ML-r2SCAN with HSE06 band edges predicts that an O-on-Ge antisite (OGe) in Ba₃Ge₂O₂Sr₃ in P1̄ (remark: further charges may be stable) has a transition level above valence band (+1/0) of 0.33 eV.

ML-DFT (r2SCAN) gives amorphous Y41Si29Al30 oxide (remark: a learned potential made the glass) a predicted gap with tail states of 4.50 eV.